Estimates for ideal, clean interfaces

At the ML-r2SCAN+rVV10 level, rock-salt CdO (100) deposited on cubic C (100) shows an interface separation energy of 3.19 J m⁻².
According to ML-r2SCAN+rVV10, orthorhombic Ti₆Ge₅ (110) deposited on cubic LaRu₂ (111) has an interface separation energy of 3.11 J m⁻².
According to ML-r2SCAN+rVV10, R-3m Y2C(10-14) on Pnma IrSi(011) has an interface separation energy of 3.17 J m⁻².
At the ML-r2SCAN+rVV10 level, cubic CoSi₂ (110) deposited on cubic CaS (100) (remark: this method failed a lab check: work of separation) shows an interface separation energy of 0.68 J m⁻².
At the ML-r2SCAN+rVV10 level, orthorhombic Hf₃AlN (010) deposited on cubic Sc₃InN (110) shows an interface separation energy of 2.61 J m⁻².
At the ML-r2SCAN+rVV10 level, bcc Na (110) deposited on trigonal CaZn₂P₂ (0001) (remark: this method failed a lab check: work of separation) shows an interface separation energy of 0.71 J m⁻².
At the ML-r2SCAN+rVV10 level, Fm-3m Ca(110) on P63/mmc MoS2(0001) (remark: this method failed a lab check: work of separation) shows an interface separation energy of 1.27 J m⁻².
At the ML-r2SCAN+rVV10 level, cubic YZn (111) deposited on trigonal AlPO₄ (0001) (remark: this method failed a lab check: work of separation) shows an interface separation energy of 2.58 J m⁻².
At the ML-r2SCAN+rVV10 level, hexagonal CaAgP (101̄0) deposited on tetragonal TlInSe₂ (100) shows an interface separation energy of 0.97 J m⁻².
According to ML-r2SCAN+rVV10, Pm-3m YPt3(111) on Fm-3m VN(100) has an interface separation energy of 2.22 J m⁻².
At the ML-r2SCAN+rVV10 level, γ′-Cu₃Al (021) deposited on hexagonal CaAgAs (101̄0) (remark: this method failed a lab check: work of separation) shows an interface separation energy of 2.09 J m⁻².
At the ML-r2SCAN+rVV10 level, bcc Li (110) deposited on tetragonal Sn (110) shows an interface separation energy of 1.63 J m⁻².
At the ML-r2SCAN+rVV10 level, D03 LaMg₃ (100) deposited on cubic ZrB₁₂ (100) shows an interface separation energy of 3.22 J m⁻².
According to ML-r2SCAN+rVV10, Cmc21 WP2(010) on Pmn21 Cu3PSe4(010) (remark: this method failed a lab check: work of separation) has an interface separation energy of 0.58 J m⁻².
At the ML-r2SCAN+rVV10 level, cubic TmAu (100) deposited on L10 NbIr (110) shows an interface separation energy of 3.61 J m⁻².
At the ML-r2SCAN+rVV10 level, fluorite ThO₂ (110) deposited on orthorhombic Sn₂S₃ (101) shows an interface separation energy of 0.53 J m⁻².